Estimated by a model fitted to DFT

compound & system & theory & defect-pair binding energy for Ag_Ga(-1) + Sc_In(0) → Ag_Ga–Sc_In(-1) [eV] \\
\hline
In0.5Ga0.5As, with In and Ga in alternate (001) planes (the real alloy is mostly random) & nearest-neighbour pair of one Ag atom in place of a host Ga atom and Sc on the In sublattice & estimated HSE06 & 0.04 \\